Surrogate-model predictions

An aluminum substitutional adjacent to a silver substitutional (Al_Si–Ag_Si) in diamond cubic silicon was studied in estimated HSE06 hybrid DFT, where its binding energy (positive if they attract) (Ag_Si(+1) + Al_Si(-1) → Ag_Si–Al_Si(0)) equals 1.21 eV.
Within ML-predicted HSE06 hybrid DFT, palladium diffusing interstitially in LaAlO3 (lanthanum aluminum oxide) (R-3c, rhombohedral) (rhombohedral, charge state 0) is found to have a migration barrier of 1.2 eV.
Within ML-predicted HSE06 hybrid DFT, lithium replacing aluminum adjacent to lanthanum replacing aluminum (Li_Al–La_Al) in wurtzite aluminum nitride is found to have a binding energy (positive if they attract) (Fermi level at mid-gap) of 0.27 eV.
Cu on Hf's site next to a vacancy of O in HfO2 (Pca21) was studied in estimated HSE06 hybrid DFT (remark: shallow levels aren't counted), where its transition level above valence band (-3/-4) equals 5.76 eV.
Within ML-HSE06 hybrid DFT, an interstitial hydrogen atom adjacent to manganese replacing gallium (H_i–Mn_Ga) in zinc-blende gallium(III) phosphide (F-43m, cubic) is found to have a binding energy (positive if they attract) (between neutral defects) of 2.06 eV.
Within ML-r2SCAN meta-GGA, manganese diffusing interstitially in GaN (gallium(III) nitride) (P63mc, hexagonal) (wurtzite, charge state +4) is found to have a migration barrier of 1.99 eV.
A nitrogen vacancy adjacent to tantalum replacing silicon (V_N–Ta_Si) in β-silicon nitride was studied in ML-HSE06 hybrid DFT, where its binding energy (positive if they attract) (Ta_Si(+1) + v_N(-1) → Ta_Si–v_N(0)) equals 3.13 eV.
Tungsten diffusing interstitially in MoS2 (molybdenum(IV) sulfide) (P63/mmc, hexagonal) (bulk 2H, charge state +1) was studied in ML-r2SCAN meta-GGA, where its migration barrier equals 1.28 eV.
A boron vacancy adjacent to magnesium replacing boron (V_B–Mg_B) in BN (boron nitride) (F-43m, cubic) was studied in surrogate HSE06 hybrid DFT, where its binding energy (positive if they attract) (Fermi level at the valence band's top) equals 2.32 eV.
A magnesium vacancy adjacent to indium replacing magnesium (V_Mg–In_Mg) in B1 magnesia was studied in surrogate HSE06 hybrid DFT, where its binding energy (positive if they attract) (In_Mg(+1) + v_Mg(-1) → In_Mg–v_Mg(0)) equals 0.59 eV.
Palladium diffusing interstitially in AlAs (aluminum arsenide) (F-43m, cubic) (zinc-blende, charge state 0) was studied in ML-estimated r2SCAN meta-GGA, where its migration barrier equals 0.43 eV.
Al on Zr's site next to Na on Zr's site in monoclinic ZrO2 (P21/c) was studied in surrogate HSE06 hybrid DFT (remark: shallow levels aren't counted), where its transition level above valence band (-2/-4) equals 2.17 eV.
Within ML-predicted HSE06 hybrid DFT, an interstitial hydrogen atom adjacent to carbon replacing oxygen (H_i–C_O) in cassiterite (stannic oxide) is found to have a binding energy (positive if they attract) (C_O(-1) + H_i(+1) → C_O–H_i(0)) of 1.15 eV.
Within ML-predicted HSE06 hybrid DFT, sulfur replacing carbon adjacent to sulfur replacing carbon (S_C–S_C) in 4H-silicon carbide (P63mc, hexagonal) is found to have a binding energy (positive if they attract) (between neutral defects) of 0.27 eV.
Cl on O's site next to Re on Ga's site in β-Ga2O3 (C2/m) was studied in ML-HSE06 hybrid DFT (remark: shallow levels aren't counted), where its transition level above valence band (+4/+3) equals 1.16 eV.
Selenium diffusing interstitially in Al2O3 (aluminium oxide) (R-3c, rhombohedral) (corundum, charge state +2) was studied in ML-predicted r2SCAN meta-GGA, where its migration barrier equals 2.42 eV.